Predictions of a model fitted to DFT for known or invented materials:

According to ML-r²SCAN with hybrid band edges, amorphous Sc0.7La0.3O1.5 on GaAs (remark: a learned potential made the glass; this method failed a lab check) has a conduction band offset (CBO, barrier for electrons) of 2.01 eV. According to ML-r²SCAN with hybrid band edges, a-Ga0.9La0.1O0.91N0.39 on top of Ga2AsP (remark: a learned potential made the glass; this method failed a lab check) has a conduction band offset (CBO, barrier for electrons) of -0.25 eV. At the ML-r²SCAN with hybrid band edges level, a-Zn0.6Sc0.4O1.2 on top of 1L WSe2 (remark: a learned potential made the glass; this method failed a lab check) shows a conduction band offset (CBO, barrier for electrons) of 0.98 eV. At the ML-r²SCAN with hybrid band edges level, a-La0.8Al0.2O1.29N0.14 on top of 1L WSe2 (remark: a learned potential made the glass; this method failed a lab check) shows a conduction band offset (CBO, barrier for electrons) of 2.73 eV. At the ML-r²SCAN with hybrid band edges level, a-Si0.7P0.3O2.15 on top of GaAs (remark: a learned potential made the glass; this method failed a lab check) shows a conduction band offset (CBO, barrier for electrons) of 3.84 eV. At the ML-r²SCAN with hybrid band edges level, a-Lu0.9Si0.1O0.94N0.4 on top of GaN (remark: a learned potential made the glass; this method failed a lab check) shows a conduction band offset (CBO, barrier for electrons) of 1.12 eV. At the ML-r²SCAN with hybrid band edges level, a-LaO1.09Lu0.27 on top of GaN (remark: a learned potential made the glass; this method failed a lab check) shows a conduction band offset (CBO, barrier for electrons) of 0.99 eV. According to ML-r²SCAN with hybrid band edges, a-Nb0.6C0.4O2.3 on top of GaN (remark: a learned potential made the glass; this method failed a lab check) has a conduction band offset (CBO, barrier for electrons) of 0.97 eV.